{"compound": "Mg3Cr9Bi4Sb12O50", "space_group": "Cmm2, No. 35", "method": "ML-HSE06", "electronic permittivity": 4.63}
{"compound": "Sc3Ru3CP2", "space_group": "P-62m, No. 189", "method": "ML-r²SCAN", "energy of formation [eV/atom]": -1.04}
{"compound": "Pt7Bi", "space_group": "R-3m", "system": "(0001) surface", "method": "ML-r²SCAN", "work function [eV]": 4.32}
{"compound": "Y10HfMnSi3As4", "space_group": "P21/c", "method": "ML-r²SCAN", "bulk modulus [GPa]": 75}
{"compound": "largely disordered Al3Cu/a-HfSiO4 gate stack", "method": "ML-r²SCAN", "remark": "a learned potential made the glass; this method failed a lab check", "effective work function [eV]": 3.89}
{"compound": "melt-quenched amorphous GaTeSe (atomic ratio Ga:Te:Se = 31:20:49)", "method": "ML-r²SCAN+rVV10", "remark": "a learned potential made the glass", "density [g/cm³]": 4.90}
{"compound": "Ca9V3NiO13", "space_group": "C2", "system": "(001) surface, from the bulk band edges", "method": "ML-r²SCAN+U", "ionization energy [eV]": 2.56}
{"compound": "Pmc21 ScAlN2(110) [wurtzite (10-10)] on P4mm BaTiO3(100)", "method": "ML-r²SCAN+rVV10 with HSE06 band edges", "valence offset (film less substrate) [eV]": 1.38}
{"compound": "Lu3B9Sb4O24", "space_group": "P4/mmm, No. 123", "method": "ML-r²SCAN+U", "bulk modulus [GPa]": 102}
{"compound": "AgSiO(AsO4)", "space_group": "C2/c, No. 15", "system": "at T = 300 K", "method": "ML-r²SCAN", "isotopically pure lattice thermal conductivity [W/(m K)]": 3.7}
{"compound": "HfO2(110) [Pca21]/BiOF(001) [P4/nmm] heterojunction, fit 2", "method": "ML-r²SCAN+rVV10 with HSE06 band edges", "valence offset (film less substrate) [eV]": 0.64}
{"compound": "amorphous Sn69Ge31 oxide", "method": "ML-r²SCAN+rVV10", "remark": "a learned potential made the glass", "Young's modulus [GPa]": 105}
{"compound": "Zr15VO32", "space_group": "P1", "method": "ML-r²SCAN and HSE06", "electronic permittivity": 4.55}
{"compound": "Rb4Cd3Cl10", "space_group": "I4/mmm", "method": "ML-r²SCAN+rVV10", "mean electron mass [m_e]": 0.44}
{"compound": "melt-quenched amorphous GaGeSeS (atomic ratio Ga:Ge:Se:S = 15:42:37:6)", "method": "ML-r²SCAN+D3", "remark": "a learned potential made the glass", "formation energy [eV/atom]": -0.20}
{"compound": "Mg4SrF10", "space_group": "P4122, No. 91", "method": "ML-HSE06", "electronic permittivity": 1.96}